The ML-estimated enthalpy of formation from the elements of ErAlTe3 has a value of -1.1 eV/at..
The ML-estimated bandgap of Rb2IrO3 has a value of 0.13 electron volts.
The ML-estimated characteristic Debye temperature of Lu4CuGa has a value of 180 K.
The ML-estimated incompressibility of Fe0.2Ge0.8Te has a value of 43.7 GPa.
The ML-estimated linear thermal expansion coefficient of Hf2Ho2Te7 has a value of 12.9 10⁻⁶/K.
The ML-estimated characteristic Debye temperature of K2HgPdI6 has a value of 100 K.
The ML-estimated lattice constant of Ba2ZrMoO6 (No. 225) has a value of 8.79 Å.
The ML-estimated incompressibility of RbH6N2PO3Se has a value of 22.3 GPa.